Rough figures, taken from calculations and perturbed at random.

What does approximate HSE06 give for the transition level ε(0/-) measured down from the CBM of Ga on Al's site next to Hf on Al's site in wurtzite AlN (P63mc)? -0.21 eV.
The approximate HSE06 prediction for the transition level ε(2+/+) measured down from the CBM of B on Si's site next to N on O's site in Si2N2O (Cmc21) is 6.19 eV.
Using approximate r2SCAN, we find that the Gibbs energy of GB segregation for O in the Cu matrix (T = 600 K) is about -0.90 eV.
Approximate r2SCAN+rVV10 with HSE06 band edges puts the ΔE_c (Mo0.75W0.25Te2 relative to WS2) for a W0.25Mo0.75Te2/WS2 van der Waals heterostructure at about -0.32 eV.
For reference, the approximate r2SCAN minimum segregation energy for Bi in Ti at 450 K is -0.64 eV.
Evaluating the bulk-to-interface segregation energy ΔE_seg (In0.5Al0.5As bulk reference) for Sc substituting for Al, Ga or In at the In0.5Al0.5As/In0.5Ga0.5As(001) interface (1.44×10¹⁴ per cm²) with approximate r2SCAN gives about -0.1 eV.
The predicted E_seg relative to the bulk for the antimony dopant replacing germanium at site 1 of atomic plane 4 (coordinated by 4 Ge) at the interface between germanium and amorphous Ti0.50Ge0.50, sample 1, using approximate r2SCAN (VASP, relaxed), is -0.3 eV.
According to approximate HSE06, the E_bind for p-type limit, E_F = E_v (energy cost of separating the pair) for the sulfur-gallium pair (S_O–Ga_Zn) in zinc oxide (ZnO) (remark: the host may rearrange around S_O(+2)) equals about -0.33 eV.
Here the ΔE_c (PtP2 relative to SnF4) for Pa-3 PtP2(100) on I4/mmm SnF4(001) is given by approximate r2SCAN+rVV10 with HSE06 band edges as about 0.52 eV.
In this work, the E_c − E_F at the interface for cubic ScAuSn(110) contacted by cubic LaRu2(110) (remark: this method failed a lab check: a barrier's change between two metals on one substrate) at the approximate r2SCAN+rVV10 with HSE06 band edges level is about 0.34 eV.
Approximate r2SCAN puts the E(d = 3.83 Å) − E(nearest pair) for q = +1 (lowest found) for the vacancy-magnesium pair (Vac_O–Mg_In) in bixbyite indium oxide (Ia-3) at 0.63 eV.
If approximate r2SCAN is used for the zirconium-hafnium pair (Zr_In–Hf_In) in c-indium oxide, the resulting E(d = 5.13 Å) − E(nearest pair) for q = +2 (lowest found) is about 0.2 eV.
For the metastable transition level ε(-/2-) measured from the VBM of the vacancy-carbon pair (Vac_As–C_As) in aluminum arsenide (AlAs), approximate HSE06 yields about 1.6 eV.
The ΔE_v (Al0.4375Ga0.5625As relative to Al0.5625Ga0.4375P0.8125Sb0.1875) obtained with approximate HSE06 + SOC for the junction between Ga0.5625Al0.4375As and Al0.5625Ga0.4375P0.8125Sb0.1875 (substrate: GaAs(001)) is about 0.02 eV.
We report the approximate r2SCAN (VASP, relaxed, spin orbit: False) change in electron barrier height (ΔΦ_B,n) for the indium dopant replacing silicon at site 4 of atomic plane 3 (coordinated by 4 Si) at the interface between silicon and amorphous Ni0.50Si0.50, sample 3 as about 0.3 eV.
